Machine-learning estimates, not calculations

At the estimated r2SCAN+rVV10 level, cubic ZrN(100) with a tetragonal TiAl3(101) overlayer shows a work of interfacial separation of 2.2 J/m2.
At the estimated r2SCAN+rVV10 level, anti-ThCr2Si2-type La2BiO2(101) with a rhombohedral Ti5Al2C3(0001) overlayer shows a work of interfacial separation of 2.44 J/m2.
According to estimated r2SCAN+rVV10, P-3m1 Ta2C(0001) on Pnma YScO3(100) (remark: this method failed a lab check: work of separation) has a work of interfacial separation of 2.33 J/m2.
According to estimated r2SCAN+rVV10, tetragonal TiAl(110) with a cubic NbO(100) overlayer has a work of interfacial separation of 3.36 J/m2.
At the estimated r2SCAN+rVV10 level, cubic NaBr(100) with a hexagonal MoN(10-10) overlayer (remark: this method failed a lab check: work of separation) shows a work of interfacial separation of 0.69 J/m2.
According to estimated r2SCAN+rVV10, monoclinic La2Si2O7(001) with a high-temperature BaSiO3(001) overlayer has a work of interfacial separation of 0.98 J/m2.
According to estimated r2SCAN+rVV10, cubic MgPd(111) with a hexagonal Cd(0001) overlayer has a work of interfacial separation of 2.2 J/m2.
At the estimated r2SCAN+rVV10 level, hexagonal YSF(0001) with a monoclinic Gd3BiO3(20-1) overlayer shows a work of interfacial separation of 1.62 J/m2.
At the estimated r2SCAN+rVV10 level, P213 PdGa(100) on P63/mmc Zr2InN(10-10) shows a work of interfacial separation of 1.82 J/m2.
At the estimated r2SCAN+rVV10 level, hexagonal HfB2(10-11) with a cubic ZrMo2(110) overlayer shows a work of interfacial separation of 4.54 J/m2.
According to estimated r2SCAN+rVV10, Fm-3m NaBr(100) on P42/nmc ZrO2(100) has a work of interfacial separation of 0.6 J/m2.
According to estimated r2SCAN+rVV10, cubic TiN(100) with a tetragonal Hf5Te4(110) overlayer has a work of interfacial separation of 1.06 J/m2.
At the estimated r2SCAN+rVV10 level, cubic HoTl(110) with a tetragonal Mo2N(100) overlayer shows a work of interfacial separation of 2.66 J/m2.
At the estimated r2SCAN+rVV10 level, cubic LiBr(110) with a cubic Ba3SnO(110) overlayer (remark: this method failed a lab check: work of separation) shows a work of interfacial separation of 0.43 J/m2.
According to estimated r2SCAN+rVV10, cubic TmMg(110) with an orthorhombic VB(010) overlayer has a work of interfacial separation of 3.52 J/m2.
According to estimated r2SCAN+rVV10, Cmc21 K2S3(100) on C2/c LuNbO4(110) has a work of interfacial separation of 0.68 J/m2.
According to estimated r2SCAN+rVV10, trigonal SiO2(10-11) with a cubic Ag2O(110) overlayer has a work of interfacial separation of 1.92 J/m2.
According to estimated r2SCAN+rVV10, rhombohedral AlF3(01-12) with a face-centered cubic Pb(110) overlayer (remark: this method failed a lab check: work of separation) has a work of interfacial separation of 0.25 J/m2.
According to estimated r2SCAN+rVV10, monoclinic As2Te3(100) with a tetragonal LaCuOS(001) overlayer has a work of interfacial separation of 0.59 J/m2.
According to estimated r2SCAN+rVV10, R-3c MgCO3(10-14) on P63/mmc SrAgP(0001) has a work of interfacial separation of 0.74 J/m2.
At the estimated r2SCAN+rVV10 level, cubic HfRu(100) with a tetragonal WSi2(110) overlayer shows a work of interfacial separation of 4.84 J/m2.
At the estimated r2SCAN+rVV10 level, orthorhombic CuTe(001) with a hexagonal TaSi2(10-10) overlayer shows a work of interfacial separation of 1.2 J/m2.
According to estimated r2SCAN+rVV10, cubic ScNiBi(110) with a cubic MnS(100) overlayer has a work of interfacial separation of 1.09 J/m2.
At the estimated r2SCAN+rVV10 level, orthorhombic Gd3NbO7(100) with a hexagonal Li3As(0001) overlayer shows a work of interfacial separation of 1.54 J/m2.
According to estimated r2SCAN+rVV10, α-BaCu2Se2(001) with a cubic TmMg(110) overlayer (remark: this method failed a lab check: work of separation) has a work of interfacial separation of 2.53 J/m2.
According to estimated r2SCAN+rVV10, P4/nmm ZrS(001) on P6/mmm YCo5(0001) has a work of interfacial separation of 2.04 J/m2.
According to estimated r2SCAN+rVV10, a film of CuZn(110) on NaF(001) (remark: this method failed a lab check: a work of adhesion's change between two substrates) has a work of separation (WoS) of 0.36 J/m2.
At the estimated r2SCAN+rVV10 level, R-3c Al2O3(0001) on P4/nmm LaOF(101) shows a work of interfacial separation of 1.69 J/m2.
At the estimated r2SCAN+rVV10 level, cubic Fe3O4(111) with a hexagonal Hf3Al3C5(0001) overlayer shows a work of interfacial separation of 2.76 J/m2.
At the estimated r2SCAN+rVV10 level, Cd(0001) on InTaO4(010) (wolframite structure) (remark: this method failed a lab check: a work of adhesion's change between two substrates) shows a work of separation (WoS) of 0.75 J/m2.
At the estimated r2SCAN+rVV10 level, tetragonal AgInSe2(101) with a cubic CaS(100) overlayer shows a work of interfacial separation of 0.4 J/m2.
At the estimated r2SCAN+rVV10 level, I41/amd Mo2N(101) on I-43d Th3P4(110) (remark: this method failed a lab check: work of separation) shows a work of interfacial separation of 3.76 J/m2.